* Cr4 Ga1 O13 Sb2 V1 (P21): ML-DFT-r2SCAN mh 8.9 m_0
* Cu3MgGe2O8 (P321): ML-r²SCAN+U mh 9.2 m_0
* Rb3SnF7 (Cm): ML-DFT-r2SCAN mh 20.2 m_0
* B2 Br6 Cl6 F6 Pt3 (R-3): ML-r²SCAN+rVV10 mh 5.7 m_0
* Cr1 Np1 O1 S2 (C2/m): ML-r²SCAN+U mh 2.54 m_0
* Ba2 O27 Sb3 Y11 Zn1 (P1): ML-DFT-r2SCAN mh 8.2 m_0
* Ge1 Ru1 Te1 (Pmn21): ML-DFT-r2SCAN mh 0.80 m_0
* Ca8Cr7SeO32 (P63cm): ML-DFT-r2SCAN mh 15.0 m_0